Surrogate-model predictions

tetragonal MoSi2(101)/tetragonal TiAl(110) junction by ML-estimated r2SCAN+rVV10 => interface separation energy 3.51 J/m^2
bcc Mo(100)/tetragonal CuAu(101) junction by ML-estimated r2SCAN+rVV10 => interface separation energy 3.42 J/m^2
Fm-3m Al(110) on I4/m Ti4O5(100) by ML-estimated r2SCAN+rVV10 => interface separation energy 1.78 J/m^2
cubic Lu2Ti2O7(100)/tetragonal K2PtCl4(001) junction by ML-estimated r2SCAN+rVV10 => interface separation energy 0.77 J/m^2
orthorhombic SrRuO3(100)/tetragonal CuAlSe2(110) junction by ML-estimated r2SCAN+rVV10 (remark: this method failed a lab check: work of separation) => interface separation energy 1.77 J/m^2
bcc Cs(100)/tetragonal InGaSb2(100) [zincblende (110)] junction by ML-estimated r2SCAN+rVV10 (remark: this method failed a lab check: work of separation) => interface separation energy 0.91 J/m^2
P6/mmm ThNi2(10-11) on R-3m RbLuO2(10-14) by ML-estimated r2SCAN+rVV10 (remark: this method failed a lab check: work of separation) => interface separation energy 0.98 J/m^2
bcc W(100)/monoclinic ScNbO4(010) junction by ML-estimated r2SCAN+rVV10 (remark: this method failed a lab check: work of separation) => interface separation energy 2.3 J/m^2
trigonal HfTe2(0001)/tetragonal Nb3Si2(100) junction by ML-estimated r2SCAN+rVV10 => interface separation energy 1.54 J/m^2
cubic CsHgF3(100)/sodalite-type Ca4Al6O13(100) junction by ML-estimated r2SCAN+rVV10 => interface separation energy 1.76 J/m^2
Im-3m Ir3Ge7(110) on Fm-3m KI(110) by ML-estimated r2SCAN+rVV10 (remark: this method failed a lab check: work of separation) => interface separation energy 0.52 J/m^2
Al(001)/Hf-terminated HfB2(0001) (aluminium diboride type) interface by ML-estimated r2SCAN+rVV10 (remark: this method has passed no lab check, and failed one on pairs that react) => work of interfacial separation per unit area 4.04 J/m^2